Surrogate-model predictions

Crystal & Theory & Remark & Work per unit area to separate the interface into two free surfaces [J m-2] \\
\hline
Ir(100) on top of CuAlSe2(110) & surrogate r2SCAN+rVV10 & this method failed a lab check: work of separation & 2.65 \\
Cmcm TaB(001) on Pnma PdSi(101) & surrogate r2SCAN+rVV10 & - & 3.99 \\
LaPt2(111) on top of Li2Se(111) & surrogate r2SCAN+rVV10 & this method failed a lab check: work of separation & 1.08 \\
Pm-3m TbZn(100) on Cmc21 MoP2(010) & surrogate r2SCAN+rVV10 & - & 3.25 \\